Output of a DFT surrogate for possibly hypothetical materials (not simulated directly).

With ML-DFT-HSE06, we obtain for Cu on Al's site in Cu2Al2TeS3 (C2) (remark: further charges may be stable) an E(0/1−) - E$_{VBM}$ of 0.42 eV. Calculations on a film of TiRu on ZnO(000$\bar{1}$) with ML-DFT-r2SCAN yield an energy per unit interface area of -0.99 J m⁻². Calculations on R-3 Pd20Te7(11-20) on P-4m2 CdZnTe2(100) [zincblende (110)] with ML-r²SCAN+rVV10 with HSE06 band edges (remark: this method failed a lab check) yield an electron injection barrier of 0.84 eV. Calculations on Pbam PbZrO3(100) on P63/mmc MoTe2(0001) with ML-r²SCAN+rVV10 (remark: this method failed a lab check) yield a W$_{sep}$ of 0.29 J m⁻². With ML-r²SCAN on a learned potential's paths, we obtain for Ni migration by the vacancy mechanism in NiTiO3 (Pnma) (charge: 2, path: the easiest) a migration energy barrier of 1.85 eV. With ML-HSE06 on a learned potential's paths, we obtain for migration of the O vacancy in Ca$_{3}$In$_{2}$O$_{6}$ (I4/mmm, no. 139) (ion charge: -2, path: the easiest) a migration energy barrier of 0.40 eV. With ML-DFT-r2SCAN, we obtain for Ca2ScRu2 (I4/mmm) an incompressibility of 49.6 GPa. Calculations on non-crystalline 73.9Ta$_{2}$O$_{5}$·19.1PbO·7TiO$_{2}$ with ML-r²SCAN+rVV10 (remark: a learned potential made the glass) yield a modulus of elasticity of 81 GPa. With ML-r²SCAN+rVV10, we obtain for Ag$_{2}$CdSnTe$_{4}$ (Pc, no. 7) (remark: without LO-TO splitting) a highest phonon wavenumber at q = 0 (without LO–TO splitting) of 179 cm^-1. Calculations on the (10$\bar{1}$1) surface of NaHoSe$_{2}$ (R$\bar{3}$m, no. 166) (from the bulk band edges) with ML-r²SCAN+rVV10 (remark: 4f levels left out) yield an ionization energy of 5.20 eV. With ML-DFT-r2SCAN, we obtain for LiY2TlSe3S (C2) (at 300 K) an isotope-pure lattice thermal conductivity (LTC) of 0.96 W/mK. Calculations on the neutral point defect v$_{\mathrm{N}}$ in YZrCN (P4/mmm, no. 123) (μ_N at the N-rich limit) with ML-DFT-r2SCAN yield a defect formation energy of 3.05 eV. With an ML model of the study of a defect (r²SCAN, against HSE06's band edges), we obtain for the point defect H$_{\mathrm{i}}$ in ordered In$_{0.5}$Ga$_{1.5}$O$_{3}$ (P$\bar{1}$, no. 2) (remark: further charges may be stable) an energy of formation of the defect with the Fermi energy at the gap centre, in the growth limit that favours it of -0.32 eV. With ML-r²SCAN+rVV10, we obtain for non-crystalline 51.7Ta$_{2}$O$_{5}$·20.7Ga$_{2}$O$_{3}$·27.6SiO$_{2}$ (remark: a learned potential made the glass) a dens. of 6.15 g/cm³. With ML-r²SCAN+rVV10, we obtain for a film of MgB$_{2}$(0001) on trigonal Si$_{3}$N$_{4}$(10$\bar{1}$0) (remark: this method failed a lab check) a W$_{sep}$ of 3.31 J m⁻². Calculations on a film of LuB$_{2}$ on CdS(000$\bar{1}$) with ML-DFT-r2SCAN yield an energy per unit interface area of -0.85 J m⁻².